{"compound": "NbPtTe5", "space_group": "Cmcm", "system": "(010) surface", "method": "ML-DFT-PBEsol", "vacuum work function [eV]": 4.87}
{"compound": "junction between Si0.4375Ge0.5625 and Hg0.25Mg0.75Se (substrate: Ge(110))", "method": "ML-HSE06 + spin-orbit coupling", "remark": "this method failed a lab check", "conduction band step from the first layer to the second layer [eV]": -0.14}